Output of a DFT surrogate for known or invented materials.

| crystal | functional | remark | formation energy [eV/atom] |
|---|---|---|---|
| amorphous Ta80Ti20 oxide | ML-r²SCAN+rVV10 | a learned potential made the glass | -3.08 |
| Zn0.6In0.23Al0.17O1.2 glass | ML-r²SCAN+rVV10 | a learned potential made the glass | -1.91 |
| glassy Fe0.54Co0.13B0.33 | ML-DFT (r2SCAN) | a learned potential made the glass | -0.03 |
| amorphous H54Ca46 oxynitride with 30% N | ML-r²SCAN+rVV10 | a learned potential made the glass | -2.01 |